MgS₁₀Sc₈Si (space group P1̄) was studied in ML-r2SCAN meta-GGA, where its predicted E_gap equals 0.00 eV.
Within ML-r2SCAN with HSE06 band edges, a Ti-for-Nb substitution (Ti(Nb)) in AsNbO₅ (space group P4/n) (remark: further charges may be stable) is found to have a charge-state transition level (0/-) referenced to the VBM of 1.52 eV.
Within ML-r2SCAN meta-GGA, ScCu6Hf6 (space group Immm) is found to have a predicted E_gap of 0.00 eV.
a Pd₃Ti₂(401̄) slab (space group C2/m) was studied in ML-r2SCAN meta-GGA, where its surface energy equals 1.80 J/m².
a-SiAlBON (25.3 at.% Si, 6.5 at.% Al, 6.5 at.% B, 44.4 at.% O and 17.3 at.% N) was studied in ML-r2SCAN meta-GGA (remark: a learned potential made the glass), where its static relative permittivity equals 5.34.
F₃Y (space group R3̄c) (temperature: 300) was studied in ML-r2SCAN meta-GGA, where its lattice contribution to the thermal conductivity at 300 K (directional average, single isotope per element, r2SCAN + BTE) equals 2.25 W/(m·K).
A neutral N vacancy (V(N)) in Cr₃Ga₂N₅ (space group R3̄m) (nitrogen-rich environment) was studied in ML-r2SCAN meta-GGA, where its E_f equals 1.93 eV.
Ag₄B₂La₆Rh₁₂Zn₃ (space group Fm3̄m) was studied in ML-r2SCAN meta-GGA, where its plasma energy equals 2.54 eV.
Ga₄Hf₃Mn₁₃Si₁₁ (space group Cmcm) was studied in ML-r2SCAN meta-GGA, where its enthalpy of formation equals -0.37 eV atom⁻¹.
a Bi₁₂O₂₄Os₃S₂(001) slab (space group P4₂/mnm) was studied in ML-r2SCAN meta-GGA, where its WF equals 3.68 eV.
Within ML-r2SCAN+rVV10 with HSE06 band edges, the rhombohedral RbLaS₂(101̄1)/tetragonal SnO(001) heterojunction is found to have a VBO (RbLaS₂ − SnO) of -1.47 eV.
Within ML-DD-RSH-CAM, a Se vacancy (V(Se)) in PtSe₂ (space group R3̄m) (remark: further charges may be stable) is found to have a charge-state transition level (0/-) referenced to the VBM of 0.70 eV.
the β-Al₀.₂₅In₀.₂₅Ga₁.₅O₃/β-Al₁.₅In₀.₂₅Ga₀.₂₅O₃ heterojunction grown on β-Al₀.₂₅In₀.₂₅Ga₁.₅O₃(2̄01) was studied in an ML model of a dielectric-dependent hybrid + SOC (remark: this method failed a lab check), where its CBO (β-Al₁.₅In₀.₂₅Ga₀.₂₅O₃ − β-Al₀.₂₅In₀.₂₅Ga₁.₅O₃) equals 0.85 eV.
Within ML-r2SCAN meta-GGA, Zn4InSiPd16 (space group R3) is found to have a predicted E_gap of 0.00 eV.
Within ML-r2SCAN meta-GGA, In₃Pd₃RhZn (space group R3̄m) is found to have a plasma energy of 6.07 eV.
ReW/a-HfO₂, with 4.5 interfacial O atoms per nm² was studied in ML-r2SCAN meta-GGA (remark: a learned potential made the glass; this method failed a lab check), where its Φ_m,eff equals 4.45 eV.
Within ML-r2SCAN meta-GGA, Ir₆TaV (space group P4/mmm) is found to have a plasma energy of 5.28 eV.
Within ML-HSE06 hybrid DFT, the (001) surface of LiHoP4O12 (space group C2/c) (from the bulk band edges) (remark: 4f levels left out) is found to have an ionization potential of 9.22 eV.
LiZnCr2F9 (space group I4/mcm) was studied in ML-r2SCAN+U, where its hole effective mass equals 16.8 m₀.
Hf₂LuMgNO₅ (space group P1) was studied in ML-r2SCAN meta-GGA, where its B_0 equals 177 GPa.
Within ML-r2SCAN meta-GGA, amorphous titanium aluminum oxide (Ti₀.₇₈Al₀.₂₂O₁.₈₉) (remark: a learned potential made the glass) is found to have a static relative permittivity of 24.8.
Rh(111)/MgTiO₃(101̄4) (ilmenite structure) was studied in ML-r2SCAN+rVV10 (remark: this method failed a lab check), where its W_sep equals 1.26 J/m².
Within ML-r2SCAN+rVV10, S₂ScTl (space group R3̄m) is found to have a modulus of rigidity of 33.6 GPa.
Within ML-r2SCAN+rVV10, amorphous Zn33La28B22Si17 oxide (remark: a learned potential made the glass) is found to have a ΔE_f of -2.77 eV atom⁻¹.
Within ML-r2SCAN+rVV10, amorphous Ti67Zr26Ta7 oxide (remark: a learned potential made the glass) is found to have an E of 126 GPa.
Within ML-r2SCAN+U, As₃FeGa₂O₁₂ (space group C2) (evaluated at temperature T = 300 K) is found to have an isotopically pure lattice thermal conductivity of 2.54 W/(m·K).
A C-for-As substitution (C(As)) in As₅Co₅Ta₄ (space group I4̄) was studied in ML-HSE06 hybrid DFT (remark: further charges may be stable), where its charge-state transition level (0/-) referenced to the VBM equals 1.16 eV.
amorphous Al57Zr23Nb15Ni5 oxide was studied in ML-r2SCAN+rVV10 (remark: a learned potential made the glass), where its ρ equals 4.23 g cm⁻³.
Dy3GaO6 (space group Cmc21) was studied in ML-r2SCAN meta-GGA, where its lattice contribution to the thermal conductivity at 300 K (directional average, single isotope per element, r2SCAN + BTE) equals 5.9 W/(m·K).
Within ML-r2SCAN+rVV10, the (21-30) surface of Zr6ZnSb2 (space group P-62m) is found to have a WF of 3.77 eV.
sulfur in copper at 700 K was studied in ML-r2SCAN meta-GGA, where its ΔG_seg at grain boundaries equals -0.96 eV.
a MgO₇S₂(010) slab (space group P1̄) (from the bulk band edges) was studied in ML-r2SCAN meta-GGA, where its ionization potential equals 9.66 eV.